Machine-learning estimates, not calculations

compound & functional & remark & ideal work of separation [J/m^2] \\
\hline
Zr(0001) (P63/mmc)/NbIr3(110) (Pm-3m) interface & ML-estimated r2SCAN+rVV10 & - & 5.73 \\
Sc2C(0001) (P-3m1)/Pd(100) (Fm-3m) interface & ML-estimated r2SCAN+rVV10 & - & 4.87 \\
NbSe2(0001) (P63/mmc)/LaRu2(111) (Fd-3m) interface & ML-estimated r2SCAN+rVV10 & - & 2.1 \\
W2C(101) (Pbcn)/Cr3Si(110) (Pm-3n) interface & ML-estimated r2SCAN+rVV10 & - & 5.59 \\
Pd(111)/RuSi(110) (caesium chloride type) & ML-estimated r2SCAN+rVV10 & this method has passed no lab check, and failed one on pairs that react & 4.1 \\
W(100) (Pm-3n)/Ca3BiN(110) (Pm-3m) interface & ML-estimated r2SCAN+rVV10 & this method failed a lab check: work of separation & 2.17 \\
Pnma Ru2Si(010) on P6/mmm TaB2(10-11) & ML-estimated r2SCAN+rVV10 & - & 3.88 \\
LiC(101) (Immm)/YF3(101) (Pnma) interface & ML-estimated r2SCAN+rVV10 & - & 0.48 \\
Al(100) (Fm-3m)/TlAgTe(100) (Pnma) interface & ML-estimated r2SCAN+rVV10 & this method failed a lab check: work of separation & 0.87 \\
TaRu(101) (P4/mmm)/LaCrO3(001) (Pnma) interface & ML-estimated r2SCAN+rVV10 & this method failed a lab check: work of separation & 3.57 \\
Ge3N4(10-10) (P31c)/BeTe(110) (F-43m) interface & ML-estimated r2SCAN+rVV10 & - & 2.33 \\
Ni3Si(110) (Pm-3m)/Sr3Ti2O7(001) (I4/mmm) interface & ML-estimated r2SCAN+rVV10 & this method failed a lab check: work of separation & 1.5 \\
CaSnF6(01-12) (R-3)/NiSi3P4(101) (I-42m) interface & ML-estimated r2SCAN+rVV10 & - & 0.58 \\
Hf(0001)/NbC(001) (rock salt type) & ML-estimated r2SCAN+rVV10 & this method has passed no lab check, and failed one on pairs that react & 3.61 \\
VN(100) (Fm-3m)/PtGe2(101) (Pnnm) interface & ML-estimated r2SCAN+rVV10 & - & 1.38 \\
Pnma PbBr2(001) on Pnnm OsAs2(010) & ML-estimated r2SCAN+rVV10 & - & 0.59 \\
Nb6C5(110) (C2/m)/Zr3AlN(010) (Cmcm) interface & ML-estimated r2SCAN+rVV10 & - & 3.93 \\
PdTe(10-10) (P63/mmc)/ZrO2(110) (Fm-3m) interface & ML-estimated r2SCAN+rVV10 & this method failed a lab check: work of separation & 0.44 \\
CuInSe2(110) (I-42d)/CsBr(110) (Pm-3m) interface & ML-estimated r2SCAN+rVV10 & - & 0.35 \\
ZrB12(110) (Fm-3m)/CdSe(110) (F-43m) interface & ML-estimated r2SCAN+rVV10 & this method failed a lab check: work of separation & 1.39 \\
CoSi2(110) (Fm-3m)/Ta6S(10-1) (C2/c) interface & ML-estimated r2SCAN+rVV10 & - & 4.07 \\
NiMnSb(110) (F-43m)/Sb2Se3(100) (Pnma) interface & ML-estimated r2SCAN+rVV10 & this method failed a lab check: work of separation & 1.3 \\
F-43m SiC(110) on I4/mmm Ba3In2O6(001) & ML-estimated r2SCAN+rVV10 & - & 1.59 \\
Pb(111)/N-terminated Ta2N(−12−11) (ε-Fe2N type) & ML-estimated r2SCAN+rVV10 & this method has passed no lab check, and failed one on pairs that react & 1.53 \\
AcH2(111) (Fm-3m)/Rb2PtC2(10-10) (P-3m1) interface & ML-estimated r2SCAN+rVV10 & this method failed a lab check: work of separation & 0.21 \\
TiTc(110) (Pm-3m)/GaSe(0001) (P63/mmc) interface & ML-estimated r2SCAN+rVV10 & this method failed a lab check: work of separation & 1.13 \\
Fe3C(010) (Pnma)/Au(110) (Fm-3m) interface & ML-estimated r2SCAN+rVV10 & - & 3.54 \\
CuZn(110) on C-ended W2C(110) (ζ-Fe2N structure) & ML-estimated r2SCAN+rVV10 & this method has passed no lab check, and failed one on pairs that react & 2.65 \\
TiSi2(010) (Cmcm)/K2PdCl4(201) (P4/mmm) interface & ML-estimated r2SCAN+rVV10 & this method failed a lab check: work of separation & 1.42 \\
BeSe(100) (F-43m)/ScNbO4(110) (P2/c) interface & ML-estimated r2SCAN+rVV10 & - & 1.43 \\
Nb3B4(001) (Immm)/TaNi2(110) (I4/mmm) interface & ML-estimated r2SCAN+rVV10 & - & 4.5 \\
Re(0001) (P63/mmc)/Os(0001) (P63/mmc) interface & ML-estimated r2SCAN+rVV10 & - & 7.1 \\